Estimates from a network trained on simulations for materials that may not exist (not calculations)

When RuP3 in P-1 is calculated with ML-DFT (r2SCAN), the me* is 0.7 mₑ.
We ran ML-DFT (r2SCAN) on a dilute solid solution of gold in palladium in Fm-3m and found that its solution energy relative to the elemental solute is -0.1 eV.
When amorphous Si61Al32Sc7 oxynitride with 24% N is calculated with ML-DFT (r2SCAN) (remark: a learned potential made the glass), the predicted energy gap including band tails is 3.3 eV.
We ran ML-DFT (r2SCAN) on sodium selenite in P2_1/m and found that its hole effective mass mh* is 3 mₑ.
When SbN in P-3 is calculated with ML-hybrid DFT (HSE06), the predicted band-gap energy is 1.1 eV.
We ran ML-r2SCAN+rVV10 on AgInI4(10-1) surface in P2_1/c and found that its surface energy σ is 0.2 J m⁻².
When ordered Hg0.75Zn0.25Te(100) surface in P-42_1m is calculated with ML-r2SCAN+rVV10, the ionization potential (IP) is 5.2 eV.
When a dilute Nb solute in Ti in P63/mmc is calculated with ML-DFT (r2SCAN), the solution energy relative to the elemental solute is 0.4 eV.